Machine-learning estimates for possibly hypothetical materials (not calculations).

Calculations on Cu$_{3}$S$_{2}$O$_{8}$(OH)$_{2}$ (P$\bar{1}$) with ML-DFT (r2SCAN) yield a zero point energy of 114 meV/atom.
Calculations on Sc$_{2}$InAg$_{3}$Se$_{5}$S (I2$_{1}$2$_{1}$2$_{1}$) with ML-DFT (r2SCAN) yield a zero point energy of 25.1 meV/atom.
Calculations on CsLa(SeO$_{3}$)$_{2}$ (C2/c) with ML-DFT (r2SCAN) yield a zero point energy of 56.8 meV/atom.
Calculations on Y$_{2}$Sc$_{2}$In$_{4}$Se$_{9}$ (P2$_{1}$) with ML-r2SCAN+rVV10 yield a zero point energy of 22.4 meV/atom.
Calculations on Mg$_{3}$BeZn$_{3}$HgTe$_{8}$ (P$\bar{4}$3m) with ML-r2SCAN+rVV10 yield a zero point energy of 28.2 meV/atom.
Calculations on LiIn$_{3}$F$_{6}$ (Fm$\bar{3}$m) with ML-DFT (r2SCAN) yield a zero point energy of 36.3 meV/atom.
With ML-r2SCAN+U, we obtain for MgNiP$_{2}$O$_{7}$ (P1) a zero point energy of 94 meV/atom.
With ML-DFT (r2SCAN), we obtain for Sr$_{2}$Nd$_{2}$O$_{5}$ (P4/mmm) a zero point energy of 44.9 meV/atom.
Calculations on KBr (Pm-3m) with ML-r2SCAN+rVV10 yield a zero point energy of 16.9 meV/atom.
Calculations on YAg(SO$_{4}$)$_{2}$ (P$\bar{1}$) with ML-DFT (r2SCAN) yield a zero point energy of 88 meV/atom.
With ML-DFT (r2SCAN), we obtain for Ca2AgAuO4 (Cmce) a zero point energy of 52.3 meV/atom.
Calculations on K$_{3}$Ta$_{3}$O$_{6}$(BO$_{3}$)$_{2}$ (P$\bar{6}$2m) with ML-DFT (r2SCAN) yield a zero point energy of 76 meV/atom.